Estimates for ideal, clean interfaces

ML-estimated r²SCAN+rVV10 run on ScB₂(10-11) with a LaMg(100) overlayer finished: separation work = 2.1 J m⁻²
ML-estimated r²SCAN+rVV10 run on Cs₂ZrCl₆(100) with an YNbO₄(010) overlayer finished: separation work = 0.2 J m⁻²
ML-estimated r²SCAN+rVV10 run on ZrNi₃(0001) with a ScPt(110) overlayer finished: separation work = 3.4 J m⁻²
ML-estimated r²SCAN+rVV10 run on P63/mmc Lu(0001) on P6/mmm AlB2(10-12) finished: separation work = 4 J m⁻²
ML-estimated r²SCAN+rVV10 run on Fm-3m ThN(100) on I4/mcm W5Si3(110) finished: separation work = 2.5 J m⁻²
ML-estimated r²SCAN+rVV10 run on Y₃Ge₅(010) with a Cu(110) overlayer finished: separation work = 2.2 J m⁻²
ML-estimated r²SCAN+rVV10 run on MgSiAs₂(110) with a CaMg₂N₂(10-11) overlayer finished: separation work = 0.7 J m⁻²
ML-estimated r²SCAN+rVV10 run on Fm-3m TaC(100) on Cmcm Pd3S(111) finished: separation work = 2.8 J m⁻²
ML-estimated r²SCAN+rVV10 run on SnO(001) with a PdHg(111) overlayer (remark: this method failed a lab check: work of separation) finished: separation work = 1.3 J m⁻²
ML-estimated r²SCAN+rVV10 run on Nb₃Sn(100) with a RuAl(110) overlayer finished: separation work = 3.9 J m⁻²
ML-estimated r²SCAN+rVV10 run on Sb₂AsS₂(20-1) with a Sb₂S₃(100) overlayer finished: separation work = 0.3 J m⁻²
ML-estimated r²SCAN+rVV10 run on Fm-3m Pb(111) on Pnnm CaCl2(010) (remark: this method failed a lab check: work of separation) finished: separation work = 0.2 J m⁻²